Estimates from a network trained on simulations (not simulated directly).

Within ML-r²SCAN+rVV10, a (1 0 0)-oriented surface of AgSe2 (Pa-3) is found to have a work function of 5.20 eV. 1L GaSe contacted by Ca2N was studied in ML-r²SCAN+rVV10 with HSE06 band edges (remark: this method failed a lab check), where its electron barrier equals 0.59 eV. Within an ML model of a dielectric-dependent hybrid+SOC, PbHf0.25Sn0.75O3/Ba0.5Sr0.5TiO3 on Ba0.5Pb0.5ZrO3(001) (remark: this method failed a lab check) is found to have a hole barrier from the first layer into the second of 0.06 eV. Within ML-r²SCAN+rVV10, melt-quenched amorphous Ge–As–S (20 at.% Ge, 24 at.% As and 56 at.% S) (remark: a learned potential made the glass) is found to have a formation energy of -0.18 eV/atom. Nb4AlKP2O20 (P1) was studied in ML-HSEsol (remark: without LO-TO splitting), where its highest zone-center phonon equals 1271 cm⁻¹. Within ML-r2SCAN meta-GGA, Pt2RuCu6O10 (P2/m) is found to have a formation energy of -0.71 eV per atom. VNi2BiO6 (Cmcm) was studied in ML-r2SCAN meta-GGA, where its estimated band gap equals 2.02 eV. SnBa2O3 (P63) was studied in ML-r²SCAN, without spin-orbit coupling, over all directions, where its electron effective mass equals 1.05 electron masses. amorphous P45Ca31B24 oxynitride with 30% N was studied in ML-r²SCAN+rVV10 (remark: a learned potential made the glass), where its Young's modulus equals 75 GPa. Within ML-r2SCAN meta-GGA, Mo in Ru at 600 K is found to have a free energy of segregation to grain boundaries of -0.15 eV. Within ML-r²SCAN on a learned potential's paths, Co migration by the vacancy mechanism in Co2SnO4 (P4122) (charge: 2, path: the easiest) is found to have a migration barrier of 0.69 eV. amorphous Co43Zr40P17 was studied in ML-r2SCAN meta-GGA (remark: a learned potential made the glass), where its formation energy equals -0.48 eV/atom. Within ML-HSE06 hybrid DFT, (NH4)2Zn2As6O18·8H2O (P-1) is found to have an estimated band gap of 5.65 eV. 1L MoSi2N4 contacted by Zn(10-10) was studied in ML-r²SCAN+rVV10 with HSE06 band edges (remark: this method failed a lab check), where its electron barrier equals 0.55 eV. KSn2As3O12 (R-3c) was studied in ML-HSE06 hybrid DFT, where its electronic permittivity equals 2.82. Within ML-r2SCAN meta-GGA, a (0 0 1)-oriented surface of RuSe2O6 (P21/c) (from the bulk band edges) is found to have an ionization energy of 6.09 eV. Re(0001) on Li3PO4(010) (lithiophosphate structure) was studied in ML-r²SCAN+rVV10 with HSE06 band edges, where its electron barrier equals 4.08 eV. Within ML-r²SCAN, quasi-harmonic to first order, BaB2C16 (P63/m) is found to have a mean linear thermal expansion at 300 K by r2SCAN of 3.2 10⁻⁶/K. BaSe(100) (Fm-3m) grown on Ca2Si(001) (Pnma) was studied in ML-r²SCAN+rVV10 (remark: this method failed a lab check), where its work of separation equals 0.69 J/m². Within ML-r2SCAN meta-GGA, a (0 3 1)-oriented surface of Au3Fe2Cs4Se12 (P-1) is found to have a surface energy of 0.15 J/m². Within ML-r2SCAN meta-GGA, amorphous Si65Zn25Al10 oxide (remark: a learned potential made the glass) is found to have a static dielectric constant of 5.65. the interface between amorphous Cd0.9Ti0.1O1.1 and Ge was studied in ML-r²SCAN with hybrid band edges (remark: a learned potential made the glass; this method failed a lab check), where its electron barrier equals -0.52 eV. The (331) surface of TiMnPtAg (F-43m) was studied in ML-r2SCAN meta-GGA, where its surface energy equals 1.56 J/m². Within ML-r²SCAN+rVV10 with HSE06 band edges, 1L ZrS3 contacted by TaS2 (remark: this method failed a lab check) is found to have an electron barrier of 1.38 eV. Within ML-r²SCAN+rVV10, Sn2AuSb (R3m) is found to have an estimated band gap of 0.00 eV. Within ML-r2SCAN meta-GGA, the Ir_In–In_Ir double antisite in In4Ir (P3121) (charge: 0) is found to have an energy to exchange two nearby atoms of 2.42 eV. Al0.625Ga0.375As0.5Sb0.5/In0.25Ga0.75Sb on In0.875Al0.125As(001) was studied in ML-HSE06+SOC (remark: this method failed a lab check), where its hole barrier from the first layer into the second equals -0.63 eV. Within ML-r2SCAN meta-GGA, Cu6GeMoS8 (R-3) is found to have a mean lattice thermal conductivity with one isotope of each element at 300 K by the Boltzmann equation in r2SCAN of 3.5 W/(m K). A (1 0 1)-oriented surface of GaCd2AgS4 (I-42m) was studied in ML-r²SCAN+rVV10, where its ionization energy equals 5.98 eV. A tin substitutional on chromium (SnCr) in CrSrBa2N4 (Pmmn) was studied in ML-HSE06 hybrid DFT (remark: further charges may be stable), where its transition level above valence band (+1/0) equals 0.55 eV. monolayer α-In2Se3 (tetrahedral In down) on Ir(100) was studied in ML-r²SCAN+rVV10 with HSE06 band edges (remark: this method failed a lab check), where its electron barrier equals 0.12 eV. Within ML-r2SCAN meta-GGA, amorphous Mg50Si35Y15 oxide (remark: a learned potential made the glass) is found to have a formation energy of -3.08 eV/atom.